Output of a DFT surrogate for materials that may not exist (not first-principles results)

ML-r2SCAN+U+rVV10 run on triclinic KPb2VBr8 (space group P-1, No. 2) finished: hole mass = 4 m₀
ML-r2SCAN run on monoclinic HfVO4Cl (space group C2/m, No. 12) finished: hole mass = 2.0 m₀
ML-r2SCAN run on Rb3Na3TeSeO9 (space group C2/c) finished: hole mass = 16 m₀
ML-r2SCAN+U run on tetragonal Mn5Si3O12 (space group I4_1/a, No. 88) finished: hole mass = 17 m₀
ML-r2SCAN+rVV10 run on tetragonal Rb14In8SeO14 (space group I-4m2, No. 119) finished: hole mass = 4 m₀
ML-r2SCAN+U run on monoclinic TlCuAlF6 (space group C2, No. 5) finished: hole mass = 16 m₀
ML-r2SCAN+rVV10 run on tetragonal Rb2CuCdCl6 (space group I4/mmm, No. 139) finished: hole mass = 1.4 m₀
ML-r2SCAN+U run on Fe2Bi5Te6P6 (space group Cm) finished: hole mass = 1.3 m₀